Predictions of a model fitted to DFT for materials that may not exist

We ran ML-r²SCAN + SOC on K$_2$GaF$_5$ in P4/mmm and found that its r²SCAN bandgap including SOC is 6.56 eV. We ran ML-r²SCAN + SOC on Bi$_2$MnBaO$_6$ in C2 and found that its r²SCAN bandgap including SOC is 1.44 eV. When Sr$_3$MgCu$_4$Pt$_4$O$_{16}$ in P2$_1$3 is calculated with ML-r²SCAN + SOC, the r²SCAN bandgap including SOC is 1.05 eV. When Ra$_3$ScN$_3$ in Cmcm is calculated with ML-r²SCAN + SOC, the r²SCAN bandgap including SOC is 0.79 eV. We ran ML-r²SCAN + SOC on K$_3$Rb$_6$La$_3$Tc$_2$Cl$_{24}$ in C2/c and found that its r²SCAN bandgap including SOC is 1.29 eV. We ran ML-r²SCAN + SOC on Y$_4$In$_2$Ga$_4$Se$_5$S$_{10}$ in P$\bar{1}$ and found that its r²SCAN bandgap including SOC is 1.83 eV. When P$_{20}$H$_{26}$N$_4$ in P$\bar{1}$ is calculated with ML-r²SCAN + SOC, the r²SCAN bandgap including SOC is 2.58 eV. We ran ML-r²SCAN + SOC on Ca$_2$Y$_2$CdTe$_6$ in P$\bar{1}$ and found that its r²SCAN bandgap including SOC is 1.07 eV. When La$_2$Pa$_4$O$_{13}$ in C222$_1$ is calculated with ML-r²SCAN + SOC, the r²SCAN bandgap including SOC is 3.00 eV. When Cs$_2$HgBr$_2$F$_2$ in P2$_1$ is calculated with ML-r²SCAN + SOC, the r²SCAN bandgap including SOC is 2.91 eV. We ran ML-r²SCAN + SOC on Se$_{16}$H$_{10}$P$_4$O$_8$In$_2$ in P2$_1$/c and found that its r²SCAN bandgap including SOC is 2.31 eV. When BaCaMgAs$_2$ in Cmc2$_1$ is calculated with ML-r²SCAN + SOC, the r²SCAN bandgap including SOC is 1.03 eV. We ran ML-r²SCAN + SOC on ZnSi$_2$PN$_5$ in Cm and found that its r²SCAN bandgap including SOC is 3.50 eV. When Tl$_2$LaYS$_4$ in P2/m is calculated with ML-r²SCAN + SOC, the r²SCAN bandgap including SOC is 1.84 eV. When C$_{28}$H$_{18}$Ta$_4$O$_4$S$_4$ in P$\bar{1}$ is calculated with ML-r²SCAN + SOC, the r²SCAN bandgap including SOC is 1.37 eV. When BeMoO4 in P-43m is calculated with ML-r²SCAN + SOC, the r²SCAN bandgap including SOC is 4.56 eV.